Surrogate-model predictions

Vacancy-mediated Cl diffusion in SiC (space group F-43m) (3C, on C's site, paired with a vacancy of C, charge -1) was studied in ML-HSE06, where its long-range migration barrier equals 4.15 eV.
Within surrogate HSE06, Al atom at an interstitial site in the +3 charge state in silicon is found to have a migration barrier of 1.06 eV.